Approximate values from a learned model (not simulated directly):

formula  space group  case  theory  remark  formation energy ΔE_f with the Fermi level at the center of the bandgap [eV]
monoclinic GaHgWO₅  C2/m  hydrogen interstitial, under the most favorable growth conditions for the defect  ML-r²SCAN with HSE06 band edges  further charges may be stable  0.34